# Properties predicted by machine learning for materials that may not exist

Ni3Sn4/Ge(111) interface; ML-r2SCAN meta-GGA; interface energy: 0.7 J/m²